Surrogate-model predictions

Interstitially diffusing Be carrying total charge +2 in LaAlO3 [R-3c] (rhombohedral) was studied in surrogate r2SCAN, where its hopping barrier for long-range diffusion equals 1.46 eV.
W_int^+2 in zinc-blende InP was studied in estimated HSE06, where its rate-limiting migration barrier equals 1.26 eV.
Within ML-predicted r2SCAN, mobile interstitial Ti in the +3 charge state in monoclinic ZrO2 is found to have a migration barrier of 2.41 eV.
Mobile interstitial Hf carrying total charge 0 in zinc-blende ZnTe was studied in ML-estimated r2SCAN, where its hopping barrier for long-range diffusion equals 1.14 eV.